Crystal & Method & Shortest interatomic distance across the interface [Å] \\
\hline
LiPd(10-10) on MoSi$_{2}$(001) & ML-r2SCAN+rVV10 & 2.3 \\